Estimated by a model fitted to DFT

Crystal; Space group; System; Method; Remark; Result
rutile stannic oxide; No. 136; Ca_Sn–C_O complex; estimated HSE06; -; binding energy (positive if they attract) (between neutral defects) 5.76 eV
wurtzite GaN; P63mc; B on Ga's site next to Te on N's site; ML-predicted HSE06; shallow levels aren't counted; transition level above valence band (+2/+1) 0.35 eV
monoclinic zirconium oxide; -; Be_i–Ge_Zr complex; estimated HSE06; shallow levels aren't counted; transition level above valence band (0/-2) 4.82 eV
zircon-type hafnium orthosilicate; -; vanadium interstitial complexed with a Nb dopant on a Si site; ML-predicted HSE06; shallow levels aren't counted; transition level above valence band (+2/+1) 3.84 eV
sapphire (aluminium oxide); -; Na_i–v_Al complex; ML-predicted HSE06; -; binding energy (positive if they attract) (between neutral defects) 8.74 eV
α-quartz SiO2; P3221; Hf on Si's site next to K on Si's site; ML-HSE06; shallow levels aren't counted; transition level above valence band (+2/+1) 0 eV
InGaZnO4; P2/m; Sc on Ga's site next to interstitial N, an ordered alloy; ML-estimated HSE06; shallow levels aren't counted; transition level above valence band (+3/+2) 0.12 eV
zinc-blende SiGe; -; Pt_Ge–In_Si complex, ordered mixed crystal; ML-predicted HSE06; -; binding energy (positive if they attract) (Fermi level at the conduction band's bottom) -0.03 eV
dicopper oxide (Cu2O); No. 224; diffusion of interstitial S, cuprite, charge state -2; ML-r²SCAN; -; migration barrier 0.38 eV
HfZrO4; Pc; Y on Hf's site next to interstitial Be, an ordered alloy; surrogate HSE06; -; binding energy (positive if they attract) (between neutral defects) 3.63 eV
h-boron nitride; No. 194; Mn_i–Hf_B complex; surrogate HSE06; -; binding energy (positive if they attract) (Fermi level at mid-gap) 0.41 eV
ZnTe; F-43m; Si migration by the interstitial mechanism, zinc-blende, charge +2; ML-estimated r²SCAN; -; migration barrier 0.7 eV
2H-WSe2; P63/mmc; Re on W's site next to Si on Se's site; surrogate HSE06; -; binding energy (positive if they attract) (between neutral defects) 1.31 eV
zirconium orthosilicate (ZrSiO4); No. 141; diffusion of interstitial Pt, zircon-type, charge state +2; ML-r²SCAN; -; migration barrier 1.06 eV
monoclinic HfO2; P21/c; Ti on Hf's site next to interstitial H; ML-HSE06; -; binding energy (positive if they attract) (Ti_Hf(-2) + H_i(-1) → Ti_Hf–H_i(-3)) -0.36 eV
aluminum nitride (AlN); -; Cr_i–Sc_Al complex; ML-predicted HSE06; shallow levels aren't counted; transition level above valence band (+1/0) 3.68 eV
hexagonal lanthanum(III) oxide; No. 164; Cu_i–Br_O complex; ML-predicted HSE06; -; binding energy (positive if they attract) (Br_O(+1) + Cu_i(+2) → Br_O–Cu_i(+3)) -0.02 eV
tetragonal germanium oxide; -; Ti_Ge–Sr_Ge complex; estimated HSE06; -; binding energy (positive if they attract) (between neutral defects) 0.4 eV
aluminum arsenide (AlAs); -; vacancy-mediated S diffusion on the As sublattice, charge state 0; ML-estimated r²SCAN; -; migration barrier 2.52 eV
magnesia (MgO); -; F_i–Zr_Mg complex; ML-predicted HSE06; shallow levels aren't counted; transition level above valence band (+2/+1) 0.18 eV
sinoite (disilicon dinitride oxide); -; Li_Si–Ga_Si complex; surrogate HSE06; shallow levels aren't counted; transition level below conduction band (-2/-3) 3.39 eV
bixbyite indium sesquioxide; No. 206; N_O–Cl_O complex; ML-predicted HSE06; -; binding energy (positive if they attract) (between neutral defects) 1.27 eV
wurtzite BeO; P63mc; Li on Be's site next to Na on Be's site; estimated HSE06; shallow levels aren't counted; transition level above valence band (-1/-2) 2.18 eV
gallium(III) arsenide (GaAs); -; vacancy-mediated Cd diffusion on the Ga sublattice, charge state -4; ML-predicted HSE06; -; migration barrier 2.07 eV
SnO; P4/nmm; W migration by the interstitial mechanism, tetragonal, charge +3; estimated r²SCAN; -; migration barrier 1.36 eV
cubic diamond (carbon); -; N_C–Cl_C complex; ML-HSE06; -; binding energy (positive if they attract) (Fermi level at the conduction band's bottom) 3.42 eV
beta-Ga2O3; C2/m; In on Ga's site next to interstitial Ni; surrogate HSE06; -; binding energy (positive if they attract) (between neutral defects) 0.13 eV
Ge; Fd-3m; Pd migration by the interstitial mechanism, diamond-cubic, charge +2; ML-predicted r²SCAN; -; migration barrier 0.44 eV
rhombohedral lanthanum aluminum oxide; -; N_i–Zr_La complex; ML-HSE06; -; binding energy (positive if they attract) (between neutral defects) 2.99 eV
2H-tungsten disulphide; -; Ni_i–F_S complex; estimated HSE06; -; binding energy (positive if they attract) (F_S(-1) + Ni_i(0) → F_S–Ni_i(-1)) 0.54 eV
silicon (Si); -; vanadium interstitial complexed with a Ge substitutional; estimated HSE06; shallow levels aren't counted; transition level above valence band (+2/+1) 0.38 eV
4H-silicon carbide; -; S_C–Cl_C complex; surrogate HSE06; shallow levels aren't counted; transition level above valence band (+1/0) 2.89 eV